# A fitted model's guesses for real and hypothetical materials (not first-principles results)

Q: What does ML-DFT (PBEsol) give for NiCu3Al4 (P-42m)?
A: The shear modulus is 66 GPa.

Q: What does ML-DFT (r2SCAN) give for Ir2Cu3 (I4/mmm, no. 139)?
A: The bulk modulus is 227 GPa.

Q: What does ML-r2SCAN+rVV10 give for a BiLiFr2Br6(111) slab (Fm-3m, no. 225)?
A: The ionization energy is 5.99 eV.

Task: estimate the ML-r2SCAN+rVV10 result for a dilute Pt solute in Sb (R-3m).
Answer: heat of solution from its element 0.11 eV

Q: What does ML-r2SCAN+rVV10 with HSE06 band edges give for hexagonal MoS2 (0001) on a LiAlGe (110) substrate?
A: The valence offset (film less substrate) is -0.99 eV.

Q: What does ML-DFT (r2SCAN) give for NiSi on CdTe(110)?
A: The interface energy is 1.34 J/m².

Task: estimate the ML-r2SCAN+rVV10 with HSE06 band edges result for Ba3P2O8 (0001) on a Si (100) substrate.
Answer: valence offset (film less substrate) -1.65 eV

Task: estimate the ML-RPBE result for the (001) surface of InAsGe (P43212).
Answer: adsorption energy of C by RPBE 4.15 eV

Task: estimate the ML-DFT (r2SCAN) result for In3Au2LiYCa2 (Amm2, no. 38).
Answer: plasma frequency 3.96 eV

Q: What does ML-r2SCAN+U give for CrMgSi2O6 (C2/c, no. 15)?
A: The predicted band gap is 1.87 eV.

Task: estimate the ML-RPBE result for a vanadium(IV) selenide(100) slab (Pnnm, no. 58).
Answer: adsorption energy of O by RPBE 0.60 eV

Task: estimate the ML-DFT (r2SCAN) result for InAu6Zr (Pmm2, no. 25).
Answer: formation energy -0.34 eV/atom

Task: estimate the ML-DFT (r2SCAN) result for YGeO3F (C2/m) (remark: without LO-TO splitting).
Answer: highest zone-center phonon frequency 823 cm-1

Task: estimate the ML-r2SCAN+U and PBEsol+U result for SrNi2AlP3O12 (Imma, no. 74).
Answer: static dielectric constant 8.4

Task: estimate the ML model of a dielectric-dependent hybrid+SOC result for the SrHfO3–BiAlxGa1−xO3 (x = 0.75) heterointerface grown on NaSbO3(001) (remark: this method failed a lab check).
Answer: electron barrier from the first layer into the second -2.12 eV

Task: estimate the ML-DFT (r2SCAN) result for Co31Ca (P2/c, no. 13).
Answer: shear modulus 71 GPa

Q: What does ML-DFT (r2SCAN) give for ZnRhHfSc (P4mm, no. 99)?
A: The phonon-limited resistivity at 300 K is 27.4 μΩ cm.

Q: What does ML-DFT (r2SCAN) give for amorphous Si89La11 oxynitride with 14% N (remark: a learned potential made the glass)?
A: The formation energy is -2.69 eV/atom.

Task: estimate the ML-HSE06+SOC result for AlAs0.625P0.375/Ge on GaAs(001) (remark: this method failed a lab check).
Answer: electron barrier from the first layer into the second 0.19 eV

Q: What does ML-r2SCAN with HSE06 band edges give for a S_{O} center in WIn2O6 (P42/mnm, no. 136) (remark: further charges may be stable)?
A: The transition level above valence band (+1/0) is 1.46 eV.

Q: What does ML-r2SCAN+rVV10 give for ScHgRbTe3 (Cmcm, no. 63)?
A: The hole mass is 0.40 m_e.

Task: estimate the ML-DFT (r2SCAN) result for Ir2CoGe3 (Amm2, no. 38).
Answer: bulk modulus 184 GPa

Task: estimate the ML-DFT (r2SCAN) result for RuTeS (P213).
Answer: hole mass 1.69 m_e

Task: estimate the ML-r2SCAN+rVV10 result for Tl3OCl (P63/mmc).
Answer: hole mass 0.48 m_e